{"formula": "Hf6NiSb2", "sg": "P-62m", "xc": "ML-DFT-r2SCAN", "absorptive part ε_2 of the interband dielectric function averaged from 800 to 2500 nm": 28.4}
{"formula": "Hf5O9S", "sg": "Pca21", "xc": "ML-DFT-r2SCAN", "electron effective mass along the c axis [mₑ]": 2.58}